Estimated by a model fitted to DFT

At the surrogate r2SCAN+rVV10 level, SrNb4O6(001)/NaInSe2(10-14) (remark: this method failed a lab check: work of separation) shows a work of separation of 1.21 J/m². At the surrogate r2SCAN+rVV10 level, P63/mcm Hf5Al3N(10-10) on P-62m TaN(10-11) shows a work of separation of 3.24 J/m². According to surrogate r2SCAN+rVV10, Ni3Si(110)/RbTbSe2(10-11) (remark: this method failed a lab check: work of separation) has a work of separation of 1.31 J/m². At the surrogate r2SCAN+rVV10 level, TaRu(111)/LaNi2(111) shows a work of separation of 3.29 J/m². At the surrogate r2SCAN+rVV10 level, Nb2GaC(0001)/Si(110) (remark: this method failed a lab check: work of separation) shows a work of separation of 4.23 J/m². At the surrogate r2SCAN+rVV10 level, VB2(10-11)/BaSnO3(110) (remark: this method failed a lab check: work of separation) shows a work of separation of 2.32 J/m². At the surrogate r2SCAN+rVV10 level, the interface between Fe(110) and TiSi(001) (remark: this method has passed no lab check, and failed one on pairs that react) shows a work of separation of 3.95 J/m². At the surrogate r2SCAN+rVV10 level, YPt2(111)/FePt(100) shows a work of separation of 3.63 J/m².